Predictions of a model fitted to DFT for materials that may not exist (not simulated directly)

monoclinic Sc2Te2Se (C2/m, No. 12) by ML-r²SCAN+rVV10 → predicted band gap 0.38 eV